Wherever a method is named below, the value is a machine-learned estimate of what it would give, not a calculation or measurement. Some random noise has been added.

For Be substituting for Ge located at the Ge(110)/Lu3Si5 boundary (remark: an idealized interface), the surrogate r2SCAN segregation energy (best interface site versus semiconductor bulk, negative values favour pile-up) is -0.5 eV.
Question: For the Na_i defect at the interface of Ge(110) with an overlayer of TiNi2Ga (relaxed from COD 1522461) (remark: an idealized interface), what is the interfacial dopant segregation energy in surrogate r2SCAN? Answer: -0.6 eV.
Question: For the H interstitial and the Al_Mo substitutional defect side by side in bulk 2H-MoS2, what is the binding energy (separated minus paired, all defects neutral) in surrogate HSE06? Answer: 1.64 eV.
Surrogate r2SCAN+rVV10 predicts the work of separation (relaxed, with the impurity staying on whichever surface gives the lower energy) for δ-MoN-type MoN(0001) coated with Sn(100), with O at a dose of 3.5e14 cm^-2 at the boundary (remark: this method has passed no lab check, and failed one on pairs that react) to be about 1.67 J/m².
In this work, the defect-defect binding energy for the nearest-neighbour pair of Sc at an interstitial site and the Pt interstitial in Si (remark: all defects neutral) at the surrogate HSE06 level is about 1.2 eV.
At the surrogate HSE06 level, the complex binding energy (sum of the two neutral formation energies minus that of the neutral pair) for 4H-SiC with the Cr-on-Si substitution sitting right next to Bi occupying one C site is 4.0 eV.
